Estimates for ideal, clean interfaces

| formula | functional | remark | work of separation [J/m2] |
|---|---|---|---|
| rhombohedral InSe (0001) with a MoGe2 (001) overlayer | surrogate r2SCAN+rVV10 | this method failed a lab check: work of separation | 0.7 |
| CaTiO3 (001)/Ce (001) interface | surrogate r2SCAN+rVV10 | this method failed a lab check: a work of adhesion's change between two substrates | 2 |
| Si (111) with a Ge (110) overlayer | surrogate r2SCAN+rVV10 | - | 2.3 |
| Tm2O2S (01-11) with a NiF2 (100) overlayer | surrogate r2SCAN+rVV10 | - | 0.8 |
| MnGa (001) with a Pt2Ge (10-11) overlayer | surrogate r2SCAN+rVV10 | - | 3.9 |
| YOF (01-12) with an In2Si2O7 (110) overlayer | surrogate r2SCAN+rVV10 | - | 1.4 |
| I4/mmm MoSi2(110) on Fm-3m K2O(111) | surrogate r2SCAN+rVV10 | this method failed a lab check: work of separation | 0.7 |
| Bi2Te2S (0001) with a Cu2SnTe3 (010) overlayer | surrogate r2SCAN+rVV10 | this method failed a lab check: work of separation | 0.2 |
| TlSbTe2 (0001) with a cubic GaN (110) overlayer | surrogate r2SCAN+rVV10 | - | 0.5 |
| Nb2O5 (001) with a Ni2B (101) overlayer | surrogate r2SCAN+rVV10 | this method failed a lab check: work of separation | 1.5 |
| Ce(001) on LiYF4(101) (scheelite structure) | surrogate r2SCAN+rVV10 | this method failed a lab check: a work of adhesion's change between two substrates | 0.8 |
| KMgF3 (100) with an AlP (110) overlayer | surrogate r2SCAN+rVV10 | - | 0.6 |